Estimated by a model fitted to DFT

Task: estimate the ML-predicted r2SCAN+rVV10 result for La2BiO2(101) (I4/mmm)/RbHoS2(10-11) (R-3m) (remark: this method failed a lab check: work of separation).
Answer: work of separation 1.05 J m-2

Q: What does ML-predicted r2SCAN+rVV10 give for P63/mmc Tm(0001) on Pm-3m RuAl(100)?
A: The work of separation is 5.09 J m-2.

Q: What does ML-predicted r2SCAN+rVV10 give for P4/mmm BaNb4O6(001) on Fm-3m AgBr(100) (remark: this method failed a lab check: work of separation)?
A: The work of separation is 0.96 J m-2.

Task: estimate the ML-predicted r2SCAN+rVV10 result for Co2AlSi2(0001) (P-3m1)/V3Ge(111) (Pm-3n).
Answer: work of separation 4.72 J m-2

Q: What does ML-predicted r2SCAN+rVV10 give for Pm-3m TmMg(110) on Pnma HfSi(110)?
A: The work of separation is 2.65 J m-2.

Q: What does ML-predicted r2SCAN+rVV10 give for Pt2Si(100) (I4/mmm)/Pt(110) (Fm-3m)?
A: The work of separation is 3.55 J m-2.

Task: estimate the ML-predicted r2SCAN+rVV10 result for Pt(110) (Fm-3m)/LaRhO3(001) (Pnma) (remark: this method failed a lab check: work of separation).
Answer: work of separation 2.66 J m-2

Q: What does ML-predicted r2SCAN+rVV10 give for Pd7Se4(100) (P21212)/HfSi(210) (Pnma)?
A: The work of separation is 3.02 J m-2.